Surrogate-model predictions for real and hypothetical materials (not simulated directly).

[ML-r2SCAN+rVV10 with HSE06 band edges] copper cadmium tin sulfide (001) [I-42m]/barium orthovanadate (0001) [R-3m] interface: valence band offset of Cu2CdSnS4 with respect to Ba3V2O8 = 1.8 eV
[ML-r2SCAN+rVV10 with HSE06 band edges] Amm2 KNbO3(010) on Cc Cu2SiS3(010): valence band offset of KNbO3 with respect to Cu2SiS3 = -2.9 eV
[ML-r2SCAN+rVV10 with HSE06 band edges] R-3m Th3N4(0001) on P21 HfZrO4(001) [ferroelectric hafnia (100)]: valence band offset of Th3N4 with respect to HfZrO4 = 2.8 eV
[ML-r2SCAN+rVV10 with HSE06 band edges] aluminum nitride (10-10) [P63mc]/zinc germanium arsenide (101) [I-42d] interface: valence band offset of AlN with respect to ZnGeAs2 = -2.3 eV
[ML-r2SCAN+rVV10 with HSE06 band edges] copper aluminum oxide (10-10) [P63/mmc]/dicalcium stannide (100) [Pnma] interface: valence band offset of CuAlO2 with respect to Ca2Sn = -3.0 eV
[ML-r2SCAN+rVV10 with HSE06 band edges] beryllium sulfide (110) [F-43m]/gadolinium titanate (100) [Fd-3m] interface (remark: 4f levels left out): valence band offset of BeS with respect to Gd2Ti2O7 = 2.1 eV
[ML-r2SCAN+rVV10 with HSE06 band edges] rubidium tetrachlorozincate (001) [Pnma]/barium stannate (110) [Pm-3m] interface: valence band offset of Rb2ZnCl4 with respect to BaSnO3 = -0.8 eV
[ML-r2SCAN+rVV10 with HSE06 band edges] P42/mnm ZnF2(100) on P42/mnm TiO2(100): valence band offset of ZnF2 with respect to TiO2 = -1.9 eV